Surrogate-model predictions for materials that may not exist (not first-principles results).

We ran ML-DFT-r2SCAN on the Cs2Cu2Te4Zr (10-1) surface (space group C2/m) and found that its Ead of H using r²SCAN is 0.73 eV.